compound	method	remark	result
a-La₀.₆Sn₀.₄O₁.₇/Si interface	ML-r2SCAN with hybrid band edges, after melting in r2SCAN	this method failed a lab check	conduction band discontinuity ΔEc (positive if higher in La₀.₆Sn₀.₄O₁.₇) 0.65 eV
amorphous Al0.9Si0.1O0.94N0.4 on SiGe	ML-r2SCAN with hybrid band edges	a learned potential made the glass; this method failed a lab check	conduction band discontinuity ΔEc (positive if higher in Al₀.₉Si₀.₁O₀.₉₄N₀.₄) 1.80 eV
a-Hf₀.₈Ti₀.₂O₂/Si interface	ML-r2SCAN with hybrid band edges	a learned potential made the glass; this method failed a lab check	conduction band discontinuity ΔEc (positive if higher in Hf₀.₈Ti₀.₂O₂) 0.96 eV
amorphous Ga0.7La0.3O1.5 on GaN	ML-r2SCAN with hybrid band edges	a learned potential made the glass; this method failed a lab check	conduction band discontinuity ΔEc (positive if higher in Ga₀.₇La₀.₃O₁.₅) 0.96 eV
a-Ga₂Si₂O₇/Ge interface	ML-r2SCAN with hybrid band edges	a learned potential made the glass; this method failed a lab check	conduction band discontinuity ΔEc (positive if higher in Ga₂Si₂O₇) 2.15 eV
a-Hf₂Sc₂O₇/4H-SiC interface	ML-r2SCAN with hybrid band edges	a learned potential made the glass; this method failed a lab check	conduction band discontinuity ΔEc (positive if higher in Hf₂Sc₂O₇) 0.73 eV
amorphous Sc1O1.29N0.14 on InP	ML-r2SCAN with hybrid band edges	a learned potential made the glass; this method failed a lab check	conduction band discontinuity ΔEc (positive if higher in Sc₁O₁.₂₉N₀.₁₄) 2.38 eV
a-SnSrO₃/GaN interface	ML-r2SCAN with hybrid band edges	a learned potential made the glass; this method failed a lab check	conduction band discontinuity ΔEc (positive if higher in SnSrO₃) -0.02 eV
a-Ta₀.₇P₀.₃O₂.₅/GaAs interface	ML-r2SCAN with hybrid band edges	a learned potential made the glass; this method failed a lab check	conduction band discontinuity ΔEc (positive if higher in Ta₀.₇P₀.₃O₂.₅) 1.27 eV
amorphous P0.8La0.2O2.3 on GaN	ML-r2SCAN with hybrid band edges	a learned potential made the glass; this method failed a lab check	conduction band discontinuity ΔEc (positive if higher in P₀.₈La₀.₂O₂.₃) 4.62 eV
a-Be₀.₆Hf₀.₄O₁.₄/4H-SiC interface	ML-r2SCAN with hybrid band edges	a learned potential made the glass; this method failed a lab check	conduction band discontinuity ΔEc (positive if higher in Be₀.₆Hf₀.₄O₁.₄) 1.33 eV
a-Lu₂Si₂O₇/Si interface	ML-r2SCAN with hybrid band edges	a learned potential made the glass; this method failed a lab check	conduction band discontinuity ΔEc (positive if higher in Lu₂Si₂O₇) 2.11 eV
amorphous Al0.8Ta0.2O1.24N0.31 on Si3Ge	ML-r2SCAN with hybrid band edges	a learned potential made the glass; this method failed a lab check	conduction band discontinuity ΔEc (positive if higher in Al₀.₈Ta₀.₂O₁.₂₄N₀.₃₁) 1.28 eV
amorphous Ti0.9Nb0.1O1.25N0.53 on GaN	ML-r2SCAN with hybrid band edges	a learned potential made the glass; this method failed a lab check	conduction band discontinuity ΔEc (positive if higher in Ti₀.₉Nb₀.₁O₁.₂₅N₀.₅₃) 0.08 eV
a-La₀.₅Ge₀.₅O₁.₀₇N₀.₄₆/AlGaAs₂ interface	ML-r2SCAN with hybrid band edges	a learned potential made the glass; this method failed a lab check	conduction band discontinuity ΔEc (positive if higher in La₀.₅Ge₀.₅O₁.₀₇N₀.₄₆) 0.74 eV
amorphous Zr0.9In0.1O1.95 on 4H-SiC	ML-r2SCAN with hybrid band edges	a learned potential made the glass; this method failed a lab check	conduction band discontinuity ΔEc (positive if higher in Zr₀.₉In₀.₁O₁.₉₅) 0.10 eV
amorphous Ca2Ga2O5 on GaN	ML-r2SCAN with hybrid band edges	a learned potential made the glass; this method failed a lab check	conduction band discontinuity ΔEc (positive if higher in Ca₂Ga₂O₅) 0.88 eV
a-Ge₂Sc₂O₇/1L-MoS₂ interface	ML-r2SCAN with hybrid band edges	a learned potential made the glass; this method failed a lab check	conduction band discontinuity ΔEc (positive if higher in Ge₂Sc₂O₇) 1.61 eV
a-TaO₁.₈₂N₀.₄₅/GaN interface	ML-r2SCAN with hybrid band edges	a learned potential made the glass; this method failed a lab check	conduction band discontinuity ΔEc (positive if higher in Ta₁O₁.₈₂N₀.₄₅) 0.81 eV
amorphous Sr0.6La0.4O1.2 on GaN	ML-r2SCAN with hybrid band edges	a learned potential made the glass; this method failed a lab check	conduction band discontinuity ΔEc (positive if higher in Sr₀.₆La₀.₄O₁.₂) 1.28 eV
amorphous Zr0.8Ti0.2O1.71N0.19 on GaN	ML-r2SCAN with hybrid band edges	a learned potential made the glass; this method failed a lab check	conduction band discontinuity ΔEc (positive if higher in Zr₀.₈Ti₀.₂O₁.₇₁N₀.₁₉) 0.84 eV
a-Al₀.₆Sr₀.₄O₁.₃/Ge₇Sn interface	ML-r2SCAN with hybrid band edges	a learned potential made the glass; this method failed a lab check	conduction band discontinuity ΔEc (positive if higher in Al₀.₆Sr₀.₄O₁.₃) 3.06 eV
a-Si₀.₈Mg₀.₂O₁.₈/1L-WSe₂ interface	ML-r2SCAN with hybrid band edges	a learned potential made the glass; this method failed a lab check	conduction band discontinuity ΔEc (positive if higher in Si₀.₈Mg₀.₂O₁.₈) 2.08 eV
amorphous Pr0.7Al0.3O1.5 on GaN	ML-r2SCAN with hybrid band edges	a learned potential made the glass; this method failed a lab check; 4f levels left out	conduction band discontinuity ΔEc (positive if higher in Pr₀.₇Al₀.₃O₁.₅) 1.78 eV